# Predictions of a model fitted to DFT for materials that may not exist

We ran ML-r2SCAN+rVV10 with HSE06 band edges on V₂O₅ (001) [P2₁/m] on a BaMg₂Bi₂ (101̄1) [P3̄m1] substrate and found that its valence-band offset (V₂O₅ minus BaMg₂Bi₂) is -2.93 eV.
We ran ML-r2SCAN+rVV10 with HSE06 band edges on MgCN₂ (112̄0) [R3̄m] on a LiNbO₃ (112̄0) [R3c] substrate and found that its valence-band offset (MgCN₂ minus LiNbO₃) is 1.93 eV.